Neural-network predictions for materials that may not exist.

[ML-r2SCAN with HSE06 band edges] monoclinic ordered In1.75Ga0.25O3 (space group C2/c), Si_Ga defect (remark: further charges may be stable): donor level (+1/0) below Ec = 0.00 eV
[ML-r2SCAN with HSE06 band edges] cubic ScF3, Zr_Sc defect (remark: further charges may be stable): donor level (+1/0) below Ec = 1.14 eV
[ML-HSE06 hybrid DFT] rhombohedral Cd2HgO3 (space group R-3m), Cl_O defect (remark: further charges may be stable): donor level (+1/0) below Ec = 0.01 eV
[ML-HSE06 hybrid DFT] BaSi4O9 (space group P-6c2), Ni on Si's site (remark: further charges may be stable): donor level (+1/0) below Ec = 5.52 eV
[ML-HSE06 hybrid DFT] rhombohedral CuSCN (space group R3m), Te_N defect (remark: further charges may be stable): donor level (+1/0) below Ec = 2.33 eV
[ML-HSE06 hybrid DFT] orthorhombic Ti2Sr3O7 (space group Fmm2), O_i defect (remark: further charges may be stable): donor level (+1/0) below Ec = 2.94 eV
[ML-r2SCAN with HSE06 band edges] orthorhombic TiCa2O4 (space group Pnma), N_O defect (remark: further charges may be stable): donor level (+1/0) below Ec = 4.43 eV
[ML-r2SCAN with HSE06 band edges] monoclinic NbCoO4 (space group C2/m), N_O defect (remark: further charges may be stable): donor level (+1/0) below Ec = 2.58 eV
[ML-HSE06 hybrid DFT] cubic BN2 (space group Pa-3), Cl_N defect (remark: further charges may be stable): donor level (+1/0) below Ec = 3.14 eV
[ML-HSE06 hybrid DFT] calcium ferrite-type In2SrO4, H_i defect (remark: further charges may be stable): donor level (+1/0) below Ec = 0.00 eV
[ML-r2SCAN with HSE06 band edges] Ca2MgO3 (space group P-3m1), Co on Mg's site (remark: further charges may be stable): donor level (+1/0) below Ec = 4.25 eV
[ML-r2SCAN+rVV10 with HSE06 band edges] Zn3HgSe4 (space group Pmn21), Se on Hg's site (remark: further charges may be stable): donor level (+1/0) below Ec = 1.36 eV
[ML-r2SCAN with HSE06 band edges] CsVO3 (space group C2/m), O vacancy (remark: further charges may be stable): donor level (+1/0) below Ec = 1.11 eV
[ML-HSE06 hybrid DFT] Ba2ZnN2 (space group I4/mmm), interstitial N (remark: further charges may be stable): donor level (+1/0) below Ec = 0.71 eV
[ML-r2SCAN+rVV10 with HSE06 band edges] cubic ordered ZnTe0.25Se0.75 (space group P-43m), Fe_Zn defect (remark: further charges may be stable): donor level (+1/0) below Ec = 1.75 eV
[ML-r2SCAN+rVV10 with HSE06 band edges] monoclinic Bi2Ca6AsP (space group P2_1/c), Co_Ca defect (remark: further charges may be stable): donor level (+1/0) below Ec = 1.12 eV
[ML-r2SCAN with HSE06 band edges] wurtz-stannite CdAg2SiS4, Sr_Ag defect (remark: further charges may be stable): donor level (+1/0) below Ec = 0.01 eV
[ML-HSE06 hybrid DFT] monoclinic NbLuO4 (space group C2/c), H_i defect (remark: further charges may be stable): donor level (+1/0) below Ec = 1.29 eV
[ML-r2SCAN with HSE06 band edges] monoclinic Zn2MoO7Te (space group P2_1), H_i defect (remark: further charges may be stable): donor level (+1/0) below Ec = 1.30 eV
[ML-r2SCAN+rVV10 with HSE06 band edges] monoclinic Ge2SiAs3 (space group C2/m), Se_As defect (remark: further charges may be stable): donor level (+1/0) below Ec = 0.04 eV
[ML-r2SCAN+rVV10 with HSE06 band edges] MgO (space group P63mc), C on O's site (remark: further charges may be stable): donor level (+1/0) below Ec = 3.23 eV
[ML-r2SCAN+rVV10 with HSE06 band edges] SiAs4Se8 (space group R-3), Ni on As's site (remark: further charges may be stable): donor level (+1/0) below Ec = 1.06 eV
[ML-HSE06 hybrid DFT] cubic Lu2O3 (space group Ia-3), Br_O defect (remark: further charges may be stable): donor level (+1/0) below Ec = 0.58 eV
[ML-r2SCAN with HSE06 band edges] orthorhombic LuInN2 (space group Pna2_1), Ge_In defect (remark: further charges may be stable): donor level (+1/0) below Ec = 0.01 eV